# Output of a DFT surrogate for known or invented materials (not first-principles results)

Compound  Space group  Functional  Interband ε2 (3 eV)
Ag₄Au₈Si  Pmm2  ML-r2SCAN  6.19
Ti₂Ag₂GaIn  P6̄m2  ML-r2SCAN  12.1
Hf₂CuGa₃  P4̄m2  ML-r2SCAN  16.1
SrPtSi₃  Cc  ML-r2SCAN  15.5
Sc₄Ni₅Sb₈  P4mm  ML-r2SCAN  13.7
MgRh6HfAs3  P-6m2  ML-r2SCAN  15.6
Sr4Li2N  I41/acd  ML-r2SCAN  3.38
SbTe2  Fmm2  ML-r2SCAN+rVV10  18.6